Machine-learning estimates, not calculations

Compound, Method, Work of separation per unit area [J/m^2]
TiSb2 (101) (I4/mcm) with a PtIn2 (110) (Fm-3m) overlayer, ML-estimated r2SCAN+rVV10, 1.66
Cr3C2 (001) (Pnma) with a MoN (10-10) (P63mc) overlayer, ML-estimated r2SCAN+rVV10, 5.86
YPt2 (111) (Fd-3m) with a Mg (0001) (P63/mmc) overlayer, ML-estimated r2SCAN+rVV10, 3
PdGe (101) (Pnma) with a Nb5Se4 (110) (I4/m) overlayer, ML-estimated r2SCAN+rVV10, 1.37